Machine-learning estimates, not calculations

1. zinc-blende GaSb, first-neighbour pair formed by W substituting for Ga and Be at an interstitial site: surrogate HSE06 (remark: shallow levels aren't counted) thermodynamic 0/-1 level above the valence band 0.68 eV
2. hexagonal GeO2, interstitial vanadium atom complexed with a Ga atom occupying a Ge lattice site: estimated HSE06 hybrid DFT (remark: shallow levels aren't counted) (0/+) defect level above the top of the valence band 4.05 eV
3. 2H-WS2 (P63/mmc), In on W's site next to In on W's site: ML-HSE06 (remark: shallow levels aren't counted) -1/-2 level, VBM-referenced 0.31 eV
4. HfSiO4 (I41/amd), vacancy of O next to a vacancy of Si: estimated HSE06 (remark: shallow levels aren't counted) ε(+2/+1) referenced to the valence band edge 1.51 eV
5. rutile SnO2 (P42/mnm), one Ta atom in place of a host Sn atom with a single Y atom replacing Sn as its nearest neighbour: surrogate HSE06 (remark: shallow levels aren't counted) thermodynamic +1/0 level above the valence band 0.39 eV
6. β-Si3N4, S on N's site next to a vacancy of N: ML-estimated HSE06 (remark: shallow levels aren't counted) thermodynamic charge transition level (-2/-3) from the valence band 5.51 eV
7. polar orthorhombic HfO2, La atom occupying a Hf site next to an extra, interstitial Hf atom: ML-estimated HSE06 (remark: shallow levels aren't counted) thermodynamic charge transition level (-1/-2) from the valence band 5.25 eV
8. A-La2O3, C on La's site next to S on O's site: surrogate HSE06 (remark: shallow levels aren't counted) transition level above valence band (+1/-1) 4.03 eV
9. wurtzite GaN (P63mc), Li_Ga-Se_N pair: estimated HSE06 (remark: shallow levels aren't counted) transition level above valence band (0/-1) 0.85 eV
10. monoclinic ZrO2, substitutional Ge on the Zr site with the W-on-Zr substitution as its nearest neighbour: surrogate HSE06 (remark: shallow levels aren't counted) energy of the -2/-3 transition above the valence band top 5.12 eV
11. alpha-Al2O3 (R-3c), interstitial F next to interstitial O: surrogate HSE06 (remark: shallow levels aren't counted) energy of the +2/+1 transition above the valence band top 0.15 eV
12. diamond (C), Be on C's site next to interstitial Fe: ML-HSE06 (remark: shallow levels aren't counted) transition level above valence band (+2/+1) 0.26 eV
13. β-Ga2O3, tantalum on the gallium site beside a Mo_Ga substitution: estimated HSE06 (remark: shallow levels aren't counted) +2/+1 thermodynamic level (from VBM) 3.21 eV
14. litharge-type SnO, Ba substituting for Sn directly beside Sc substituting for Sn: ML-estimated HSE06 (remark: shallow levels aren't counted) transition level above valence band (+1/-1) 0.33 eV
15. InGaZnO4 (P2/m), Fe on Ga's site next to Nb on In's site, an ordered alloy: surrogate HSE06 (remark: shallow levels aren't counted) +2/+1 thermodynamic level (from VBM) 2.03 eV
16. Hf0.5Zr0.5O2 in hafnia's polar orthorhombic form, with Hf and Zr in alternate (001) planes, nearest-neighbor pair of a N atom at an interstitial site and Fe replacing a Hf atom: ML-estimated HSE06 (remark: shallow levels aren't counted) E(-3/-4) − E_VBM 5.4 eV